Learned estimates of DFT results for real and hypothetical materials:

formula  method  remark  n-type barrier height [eV]
MoSi<sub>2</sub>/AlGaN<sub>2</sub>(000-1)  ML-r²SCAN with HSE06 band edges  this method failed a lab check  0.77